# Properties predicted by machine learning for real and hypothetical materials (not first-principles results)

According to ML-HSE06, Cl₁₂Mn₅Sn (C2/m) has a high-frequency dielectric constant of 3.33. At the ML-r2SCAN level, Al₁₆C₈S₇Se (I-4) shows an ion-clamped dielectric constant (r²SCAN) of 6.06. At the ML-HSE06 level, Ca4Al3CrSiBO14 (P1) shows a high-frequency dielectric constant of 2.91. According to ML-HSE06, Na2CN2 (I4/mmm) has a high-frequency dielectric constant of 2.52. According to ML-r2SCAN, Na₃O₄V (C2/c) has a high-frequency dielectric constant of 2.72. According to ML-r2SCANh, O₁₃Rb₂Ti₆ (C2/m) has a high-frequency dielectric constant of 4.50. According to ML-HSE06, on the structure from r2SCAN, Gd6Y5Am3Al10O36 (Ia-3d) has a HSE06 electronic dielectric constant of 3.66. According to ML-HSE06, Li₂O₉Sn₄ (C2/m) has a high-frequency dielectric constant of 3.44.